Estimated by a model fitted to DFT

ML-predicted HSE06 gives the nearest-neighbour pair of an interstitial C atom and a vacant P site in zinc-blende GaP a binding energy (positive if they attract) (v_P(+1) + C_i(+1) → v_P–C_i(+2)) of 1.85 eV.

ML-predicted HSE06 predicts that the N_i defect with Zn substituting for Al as its nearest neighbour in corundum (Al2O3) has a binding energy evaluated at the conduction band's bottom of -0.37 eV.

surrogate HSE06 predicts that the S_O substitutional defect with Sc occupying one Ti site as its nearest neighbour in tetragonal SrTiO3 has a binding energy (positive if they attract) (Fermi level at mid-gap) of -0.17 eV.

estimated HSE06 predicts that Ti on the Hf site beside a Sn_Hf substitution in polar orthorhombic HfO2 (Pca21) has a fixed-charge binding energy for Sn_Hf(0) + Ti_Hf(0) → Sn_Hf–Ti_Hf(0) of 0.11 eV.

ML-predicted HSE06 predicts that the Ag_Si-Cu_i pair in diamond cubic Si (Fd-3m) has a binding energy (positive if they attract) (between neutral defects) of 1.23 eV.

estimated HSE06 predicts that a complex of N at an O site and substitutional Y on the Zn sublattice in InGaZnO4 (P2/m) (an ordered alloy) (remark: shallow levels aren't counted) has a transition level above valence band (+6/+5) of 0.14 eV.

ML-HSE06 gives Ca on the Zr sublattice and Be at an interstitial site on neighbouring sites in HfZrO4 (Pc) (an ordered alloy) a fixed-charge binding energy (q = -2) of 0.33 eV.

estimated HSE06 gives a Ta atom occupying a Zr site beside a Fe atom occupying a Zr site in monoclinic ZrO2 (remark: shallow levels aren't counted) a transition level for -1/-2 relative to the VBM of 4.97 eV.

ML-predicted HSE06 gives Ta substituting for W beside a Si atom occupying a W site in bulk 2H-WS2 (remark: shallow levels aren't counted) a -2/-3 level, VBM-referenced of 1.27 eV.

estimated HSE06 predicts that the nearest-neighbour pair of a single N atom replacing C and Ti substituting for C in C (Fd-3m) (remark: shallow levels aren't counted) has a (0/-1) level measured from the valence band maximum of 4.08 eV.

ML-predicted HSE06 gives a complex of a Be atom at an interstitial site and interstitial Co in ZrSiO4 (I41/amd) an energy lowering upon pairing, Be_i(+2) + Co_i(+1) → Be_i–Co_i(+3) of -0.51 eV.

surrogate HSE06 gives the Ga_Ca-H_i pair in alpha-CaF2 (remark: shallow levels aren't counted) a E(0/-2) − E_VBM of 8.24 eV.

estimated HSE06 predicts that a complex of Zn on the Si site and an extra, interstitial F atom in zinc-blende SiGe (an ordered alloy) (remark: shallow levels aren't counted) has a location of ε(0/-1) above the valence band edge of 0.15 eV.

estimated HSE06 gives Li occupying one Ga site adjacent to Hf occupying one Ga site in wurtzite GaN (P63mc) (remark: shallow levels aren't counted) a +1/0 level, VBM-referenced of 0.13 eV.

ML-estimated r2SCAN predicts that Sc interstitial [+1] in bulk 2H-WSe2 has a kinetic barrier to long-range diffusion of 1.57 eV.

ML-HSE06 predicts that a single W atom replacing Ga directly beside a single C interstitial in zinc-blende GaAs has an energy released by the reaction W_Ga(0) + C_i(0) → W_Ga–C_i(0) of 1.25 eV.

ML-r2SCAN predicts that the S_Si-V_Si pair in NiSi (orthorhombic) has a migration enthalpy of 1.49 eV.

ML-HSE06 predicts that substitutional Sr on the La site and an interstitial Ni atom on neighbouring sites in hexagonal La2O3 (remark: shallow levels aren't counted) has a E(0/-1) − E_VBM of 3.07 eV.

surrogate HSE06 predicts that Ti occupying one Ga site directly beside the Mn interstitial in β-Ga2O3 has a binding energy (positive if they attract) (Ti_Ga(+1) + Mn_i(+1) → Ti_Ga–Mn_i(+2)) of -0.35 eV.

surrogate HSE06 predicts that Re on the Si sublattice directly beside Sn occupying one Si site in Si2N2O (Cmc21) has a fixed-charge binding energy (q = +2) of 0.14 eV.

surrogate HSE06 gives the 1NN complex of substitutional Ba on the La site with F at an interstitial site in rhombohedral perovskite LaAlO3 a binding energy associated with Ba_La(-1) + F_i(+1) → Ba_La–F_i(0) of 0.77 eV.

surrogate r2SCAN gives Si(i), q = +4 in zinc-blende ZnTe a rate-limiting migration barrier of 1.43 eV.

estimated HSE06 predicts that one Sn atom in place of a host Ge atom in the first coordination shell of the Te_Ge substitutional defect in germanium has a binding energy evaluated at the valence band's top of 0.06 eV.

ML-HSE06 gives substitutional Ca on the Zn site with the Ca_Zn substitutional defect as its nearest neighbour in zinc-blende ZnSe (F-43m) a binding energy of the pair in charge state 0 of -0.04 eV.

ML-HSE06 gives a vacancy of C next to interstitial vanadium (V, which isn't a vacancy) in 3C-SiC (F-43m) an association energy (positive = bound) for (Va(C)-vanadium(i)) (q = +2) formed from Va(C) (q = +1) + vanadium(i) (q = +1) of 2.24 eV.

ML-HSE06 gives substitutional Zn on the Al site and one Re atom in place of a host Al atom side by side in wurtzite AlN a binding energy (positive if they attract) (Fermi level at mid-gap) of 0.67 eV.

estimated HSE06 gives a complex of substitutional B on the In sublattice and the In vacancy in zinc-blende InP a binding energy (positive if they attract) (between neutral defects) of 0.16 eV.

ML-estimated HSE06 predicts that the nearest-neighbour pair of the Na_Zn substitutional defect and one Na atom in place of a host Zn atom in wurtzite ZnO has a binding energy (positive if they attract) (Fermi level at the valence band's top) of -0.07 eV.

surrogate HSE06 gives the nearest-neighbour configuration of interstitial Fe and Al substituting for Mg in rock-salt MgO a binding energy (positive if they attract) (Al_Mg(+1) + Fe_i(+1) → Al_Mg–Fe_i(+2)) of -0.3 eV.

ML-HSE06 predicts that substitutional N on the O site in the first coordination shell of Ti occupying one Sn site in tetragonal SnO (remark: shallow levels aren't counted) has a location of ε(0/-1) above the valence band edge of 0.23 eV.

ML-estimated HSE06 gives a nearest-neighbor pair of a F atom at an interstitial site and an In vacancy in In0.5Ga0.5As, with In and Ga in alternate (001) planes (the real alloy is mostly random) (remark: shallow levels aren't counted) a E(0/-1) − E_VBM of 0.43 eV.

estimated HSE06 gives Ti on Ge's site next to interstitial Na in quartz-type GeO2 a binding energy (positive if they attract) (Fermi level at mid-gap) of 0.15 eV.